Throughout this document, values are a machine-learned model's estimates of what the named functional would produce, not calculations or measurements. Some random noise has been added.

Estimated HSE06 puts the pair binding energy (energy of the isolated neutral defects minus that of the neutral pair) for a single Cr interstitial in the first coordination shell of a single Mn atom replacing Zn in InGaZnO4 (P2/m) at 2.1 eV.
What does estimated HSE06 give for the pair binding strength (energy by which the neutral pair lies below its separate neutral constituents) of an extra Sc atom between lattice sites paired with Ca occupying one C site at nearest-neighbour distance in diamond? about 8.4 eV.
If you need the neutral-pair binding energy for the nearest-neighbour configuration of interstitial Fe and an extra Ag atom between lattice sites in rutile GeO2, estimated HSE06 gives 0.0 eV.
Note on Co at an interstitial site with Mo occupying one Zn site as its nearest neighbour in ZnS: neutral-pair binding energy (positive when the pair is more stable than its separate neutral parts) with estimated HSE06 is 2.1 eV.
Here the complex binding energy (sum of the two neutral formation energies minus that of the neutral pair) for a vacant O site adjacent to substitutional Re on the Ti site in rutile TiO2 is given by estimated HSE06 as 1.3 eV.
At the estimated HSE06 level, the pairing energy (isolated neutral defects minus neutral pair, positive if bound) for H occupying one O site in the first coordination shell of the O interstitial in hexagonal La2O3 is 2.8 eV.
Estimated HSE06 | zinc-blende GaAs containing the Sb-on-As substitution and Se at a site normally held by As as nearest neighbours | pairing energy (isolated neutral defects minus neutral pair, positive if bound) | 0.7 eV
What does estimated HSE06 give for the binding energy (drop in energy from two distant neutral defects to one neutral pair) of the Au_i defect trapped at a vacant O site in θ-Al2O3? 6.9 eV.
For the neutral complex binding energy for a pair of adjacent defects in monolayer MoSe2 comprising one Y atom in place of a host Mo atom and the Ag-on-Mo substitution, the estimated HSE06 value is about 0.8 eV.
Result for an interstitial Cr atom as a nearest neighbour of Mg substituting for Hf in HfZrO4 (Pc), estimated HSE06 level, defect-pair binding energy (all species neutral, positive for attraction): 6.2 eV.
When the nearest-neighbour pair of a single Pt interstitial and interstitial Au in Y2O3 is treated with estimated HSE06, the pair binding energy (energy of the isolated neutral defects minus that of the neutral pair) is 4.21 eV.
In the estimated HSE06 description of the Si monovacancy immediately neighbouring Cd substituting for Zr in ZrSiO4 (I41/amd) (remark: all defects neutral), the pair binding energy is 3.8 eV.
The estimated HSE06 value of the pairwise binding energy for a complex of Si at a site normally held by S and the S vacancy at nearest-neighbour separation in monolayer MoS2 (remark: all defects neutral) is about 1.6 eV.
The estimated HSE06 functional places the defect-defect binding energy for the 1NN complex of the Mo interstitial with Co substituting for Zn in zinc-blende ZnS (remark: all defects neutral) at 2.6 eV.
